Approximate values: calculated results with some random noise added.

We consider Ti3AlC(100) deposited on BaWO4(001) (remark: this method failed a lab check: a barrier's change between two metals on one substrate), for which the approximate r²SCAN+rVV10 with HSE06 band edges p-SBH is 5.3 eV.
The approximate r²SCAN+rVV10 with HSE06 band edges p-SBH for Tm(10-10) deposited on SrMoO4(001) (remark: this method failed a lab check: a barrier's change between two metals on one substrate; 4f levels left out) is 4.61 eV.
Entry for TaNi2(112) deposited on LaBO3(101) (remark: this method failed a lab check: a barrier's change between two metals on one substrate): approximate r²SCAN+rVV10 with HSE06 band edges p-SBH = 4.96 eV.
System: monolayer BiOCl on NiSi2(111) (remark: this method failed a lab check: a barrier's change between two contacts, against spectra); functional: approximate r²SCAN+rVV10 with HSE06 band edges; p-SBH: about 3.42 eV.
The predicted p-SBH for a crystalline Ti electrode on a-Al2O3, with 2 interfacial O atoms per nm² (remark: a learned potential made the glass; doubtful), using approximate r²SCAN with HSE06 band edges, is about 4.8 eV.
This section concerns HfAl3 on SiGe(001) (remark: this method failed its lab check), whose p-SBH in approximate r²SCAN with HSE06 band edges is about 0.4 eV.
